{"formula": "V6PtZn", "sg": "Pm-3", "xc": "ML-r²SCAN", "density of states at the Fermi level [per eV per atom]": 1.0}
{"formula": "AuSnRuS₃", "sg": "Cmcm, no. 63", "xc": "ML-r²SCAN", "density of states at the Fermi level [per eV per atom]": 0.35}
{"formula": "HfTi₈Ir₆Au", "sg": "R3̄m, no. 166", "xc": "ML-r²SCAN", "density of states at the Fermi level [per eV per atom]": 0.7}
{"formula": "Zr₃GeGa₈", "sg": "P3m1, no. 156", "xc": "ML-r²SCAN", "density of states at the Fermi level [per eV per atom]": 0.33}
{"formula": "V₄PdPt₁₅", "sg": "P4/mmm, no. 123", "xc": "ML-r²SCAN", "density of states at the Fermi level [per eV per atom]": 0.9}
{"formula": "Ta₂Pd₂C", "sg": "P3̄m1, no. 164", "xc": "ML-r²SCAN", "density of states at the Fermi level [per eV per atom]": 0.6}
{"formula": "HfZnTc₄Pd₁₄Ru₂", "sg": "P31m, no. 157", "xc": "ML-r²SCAN", "density of states at the Fermi level [per eV per atom]": 0.8}
{"formula": "La₃Y₂Sn₃", "sg": "P6₃/mcm, no. 193", "xc": "ML-r²SCAN", "density of states at the Fermi level [per eV per atom]": 0.54}
{"formula": "Ba8Li9Sb6O27", "sg": "I41md", "xc": "ML-r²SCAN", "density of states at the Fermi level [per eV per atom]": 0.046}
{"formula": "La₂ZnInIr₂", "sg": "P3̄m1, no. 164", "xc": "ML-r²SCAN", "density of states at the Fermi level [per eV per atom]": 0.7}
{"formula": "Gd₁₂Sc₅In₅Au₁₈", "sg": "C2/m, no. 12", "xc": "ML-r²SCAN", "density of states at the Fermi level [per eV per atom]": 0.55}
{"formula": "HfZrTiC₂N", "sg": "C2/m, no. 12", "xc": "ML-r²SCAN", "density of states at the Fermi level [per eV per atom]": 0.22}